{"formula": "lanthanum copper oxyselenide (101) on an iron monostannide (0001) substrate", "xc": "ML-r2SCAN+rVV10", "remark": "this method failed a lab check", "interface separation energy [J m⁻²]": 1.38}
{"formula": "lithium phosphate (010) (lithiophosphate structure) with a vanadium(110) overlayer", "xc": "ML-r2SCAN+rVV10 with HSE06 band edges", "electron injection barrier [eV]": 3.20}
{"formula": "aluminum antimonide (110)/GeAsSe(001) heterojunction", "xc": "ML-r2SCAN+rVV10 with HSE06 band edges", "valence-band edge of AlSb above that of GeAsSe [eV]": 1.05}
{"formula": "RbNdSe2(0001) contacted by niobium diantimonide (10-1)", "xc": "ML-r2SCAN+rVV10 with HSE06 band edges", "remark": "this method failed a lab check; 4f levels left out", "electron injection barrier [eV]": 2.47}
{"formula": "Eu2SeI2(0001) surface", "sg": "R-3m", "xc": "an ML model of the study of adsorption in HSE06 (starting from r2SCAN+rVV10's structures)", "E_ads of CO (HSE06) [eV]": 0.05}
{"formula": "a-Al0.6Ti0.4O1.46N0.16/ML tungsten disulfide gate stack", "xc": "ML-r2SCAN with hybrid band edges", "remark": "a learned potential made the glass; this method failed a lab check", "conduction-edge offset (Al0.6Ti0.4O1.46N0.16 relative to WS2) [eV]": 0.70}
{"formula": "zinc molybdenum oxide ZnMo2O5", "sg": "P-1", "case": "(110) surface, from the bulk band edges", "xc": "ML-r²SCAN", "ionisation energy [eV]": 5.27}
{"formula": "In0.375Ga0.625As0.875Sb0.125/In0.625Al0.375As0.8125P0.1875 on GaSb(001)", "xc": "ML-HSE06 + SOC", "remark": "this method failed a lab check", "valence-band edge of In0.375Ga0.625As0.875Sb0.125 above that of In0.625Al0.375As0.8125P0.1875 [eV]": 0.39}